Estimated by a model fitted to DFT

{"compound": "RuAl (100) [Pm-3m]/SrMg2Bi2 (0001) [P-3m1]", "method": "ML-r²SCAN+rVV10", "remark": "this method failed a lab check: work of separation", "work of separation [J/m²]": 2.91}
{"compound": "TiAl(101) on NbN(110) (rock salt structure)", "method": "ML-r²SCAN+rVV10", "remark": "this method has passed no lab check, and failed one on pairs that react", "work of separation [J/m²]": 3.58}
{"compound": "CuZn (110) on a MgF2 (110) substrate", "method": "ML-r²SCAN+rVV10", "remark": "this method failed a lab check: a work of adhesion's change between two substrates", "work of separation [J/m²]": 0.47}
{"compound": "Zr3O (0001) [R-3c]/CaCO3 (10-14) [R-3c]", "method": "ML-r²SCAN+rVV10", "remark": "this method failed a lab check: work of separation", "work of separation [J/m²]": 1.09}
{"compound": "Ru (10-11) [P63/mmc]/ScPt3 (111) [Pm-3m]", "method": "ML-r²SCAN+rVV10", "work of separation [J/m²]": 4.79}
{"compound": "P-62m TaN(11-20) on F-43m InP(110)", "method": "ML-r²SCAN+rVV10", "remark": "this method failed a lab check: work of separation", "work of separation [J/m²]": 0.73}
{"compound": "Ta2C (0001) [P-3m1]/CdS (0001)A [P63mc]", "method": "ML-r²SCAN+rVV10", "remark": "this method failed a lab check: work of separation", "work of separation [J/m²]": 3.21}
{"compound": "ZrRu (110) [Pm-3m]/SrCaSi (100) [Pnma]", "method": "ML-r²SCAN+rVV10", "remark": "this method failed a lab check: work of separation", "work of separation [J/m²]": 1.65}
{"compound": "FePd (101) [P4/mmm]/PtIn2 (110) [Fm-3m]", "method": "ML-r²SCAN+rVV10", "work of separation [J/m²]": 2.51}
{"compound": "PtSe2 (0001) [P-3m1]/Al (100) [Fm-3m]", "method": "ML-r²SCAN+rVV10", "work of separation [J/m²]": 0.71}
{"compound": "TiAl3 (001) [I4/mmm]/BaB2Se6 (001) [Cmce]", "method": "ML-r²SCAN+rVV10", "remark": "this method failed a lab check: work of separation", "work of separation [J/m²]": 1.81}
{"compound": "ZrSe3 (101) [P21/m]/SrNb2O6 (010) [P21/c]", "method": "ML-r²SCAN+rVV10", "work of separation [J/m²]": 0.78}
{"compound": "LiPb (10-11) [R-3m]/ThCl4 (101) [I41/amd]", "method": "ML-r²SCAN+rVV10", "remark": "this method failed a lab check: work of separation", "work of separation [J/m²]": 0.58}
{"compound": "InGaAs2 (112) [P-4m2] [zincblende (110)]/AlGaAs2 (112) [P-4m2] [zincblende (110)]", "method": "ML-r²SCAN+rVV10", "work of separation [J/m²]": 1.7}
{"compound": "Fd-3m YIr2(111) on Pnma Cr3C(010)", "method": "ML-r²SCAN+rVV10", "work of separation [J/m²]": 4.82}
{"compound": "Nb3Pt (111) [Pm-3n]/Ta2C (01-11) [P-3m1]", "method": "ML-r²SCAN+rVV10", "work of separation [J/m²]": 3.98}
{"compound": "CdSnAs2 (100) [I-42d]/Ba2ZnN2 (001) [I4/mmm]", "method": "ML-r²SCAN+rVV10", "work of separation [J/m²]": 0.89}
{"compound": "HfSi (001) [Pnma]/TiAl (110) [P4/mmm]", "method": "ML-r²SCAN+rVV10", "work of separation [J/m²]": 2.64}
{"compound": "R-3m Y2C(0001) on Pm-3m TiTc(100)", "method": "ML-r²SCAN+rVV10", "work of separation [J/m²]": 3.18}
{"compound": "In (110) [I4/mmm]/Ta (110) [Im-3m]", "method": "ML-r²SCAN+rVV10", "work of separation [J/m²]": 2.66}
{"compound": "ThTe (100) [Pm-3m]/Pt2Si3 (0001) [P63/mmc]", "method": "ML-r²SCAN+rVV10", "work of separation [J/m²]": 3.92}
{"compound": "Al (100) [Fm-3m]/CoCr2O4 (100) [Fd-3m]", "method": "ML-r²SCAN+rVV10", "remark": "this method failed a lab check: work of separation", "work of separation [J/m²]": 2.61}
{"compound": "TiGa3 (112) [I4/mmm]/Ca2Sn (001) [Pnma]", "method": "ML-r²SCAN+rVV10", "remark": "this method failed a lab check: work of separation", "work of separation [J/m²]": 1.51}
{"compound": "Sc5Si3 (0001) [P63/mcm]/YP (100) [Fm-3m]", "method": "ML-r²SCAN+rVV10", "work of separation [J/m²]": 1.5}